Estimates, from a fitted model

Columns: ML-estimated mean atomic volume [Å³]; ML-estimated Debye temperature [K]
KMn4PTa2H8O18: 10.29, 418
Hf5Sn3Pd (P63/mcm): 20.8, 254
B₃W₂N₂: 9.00, 592
BiP2N3SeO10: 14.76, 273
VAlPd₂: 14.41, 260
NaNi₂Fe₃H₁₈P₄O₂₆: 9.26, 493
TbAgS₂: 22.3, 235
CsTl₆H₄SO₃: 21.6, 114